Output of a DFT surrogate

Q: What does ML-DFT (r2SCAN) give for Ti4InCu in P4/mcc?
A: The colour CIELAB (L*) is 78.